Estimates, from a fitted model

Columns: ML-estimated bulk modulus [gigapascals]; ML-estimated volume per atom [Å³]
Sr6Ir2ON6 | 86 17.86
SiSbS4 (space group I41/amd) | 21.0 24.4
magnesium iron oxide (Mg0.87Fe0.13O) | 162 9.56
RbEu(NiP)4 (space group P4/mmm) | 59 17.66
Zr3Al5 intermetallic | 113 18.16
strontium rhenium hydride (SrReH9) (space group P63/mmc) | 26.4 9.66
Cs4BaBr6 | 14.9 41.0
Cd3SO6 | 89 13.28